formula	space group	method	remark	result
Sc8Zn9Ni3P16	P4/mmm	ML-r2SCAN	-	bulk modulus 100 GPa
tetragonal Ga₂Co₄Ge₄Pd	I-42m, tetragonal	ML-r2SCAN	-	plasma frequency 2.7 eV
VPt₂ in contact with Ge (100)	-	ML-r2SCAN with HSE06 band edges	this method failed a lab check	electron barrier 0.7 eV
tetragonal NbMo₄ (110)	I4/mmm, tetragonal	ML-r2SCAN	-	work function 4.5 eV